These calculated values have been blurred a little, so none is exact

A single Al atom replacing Hf immediately neighbouring the La_Hf substitutional defect in HfZrO4 in Pc (an ordered alloy) was studied in approximate HSE06 (remark: the host may rearrange around Al_Hf–La_Hf(0)), where its binding energy (positive if they attract) (Al_Hf(0) + La_Hf(0) → Al_Hf–La_Hf(0)) equals 1.9 eV.

Within approximate HSE06, sulfur replacing an arsenic atom paired with silicon replacing a gallium atom in CuAu-I ordered InGaAs2 in P-4m2 (an ordered alloy) is found to have a binding energy (positive if they attract) (S_As(+1) + Si_Ga(+1) → S_As–Si_Ga(+2)) of -0.74 eV.